Estimated by a model fitted to DFT

estimated r2SCAN+rVV10 run on Fm-3m BaS(100) on I-42d CuPN2(101) finished: work of separation W_sep = 1.78 J m-2
estimated r2SCAN+rVV10 run on tetragonal SrNb4O6(001) grown on tetragonal TaTe4(100) finished: work of separation W_sep = 1.13 J m-2
estimated r2SCAN+rVV10 run on tetragonal Cr5B3(001) grown on L12 HfIr3(100) finished: work of separation W_sep = 6.89 J m-2
estimated r2SCAN+rVV10 run on bcc Na(100) grown on monoclinic TaSb2(001) finished: work of separation W_sep = 1.43 J m-2
estimated r2SCAN+rVV10 run on rhombohedral Y2C(10-14) grown on orthorhombic HfSi2(010) finished: work of separation W_sep = 3.56 J m-2
estimated r2SCAN+rVV10 run on trigonal Ag2BaS2(0001) grown on hexagonal WSe2(0001) finished: work of separation W_sep = 0.5 J m-2
estimated r2SCAN+rVV10 run on monoclinic HfSe3(001) grown on tetragonal BaWO4(001) finished: work of separation W_sep = 0.27 J m-2
estimated r2SCAN+rVV10 run on hexagonal Ru2B3(10-11) grown on cubic ErNiSb(110) (remark: this method failed a lab check: work of separation) finished: work of separation W_sep = 3.01 J m-2
estimated r2SCAN+rVV10 run on R-3m NaYS2(0001) on Pmn21 Ag3PSe4(010) finished: work of separation W_sep = 0.45 J m-2
estimated r2SCAN+rVV10 run on tetragonal Zr2Ni(110) grown on cubic PrB6(111) finished: work of separation W_sep = 3.23 J m-2
estimated r2SCAN+rVV10 run on tetragonal PbTiO3(210) grown on β-YSF(10-10) finished: work of separation W_sep = 1.13 J m-2
estimated r2SCAN+rVV10 run on ferroelectric orthorhombic HfO2(100) grown on orthorhombic Ca3VN3(100) finished: work of separation W_sep = 1.47 J m-2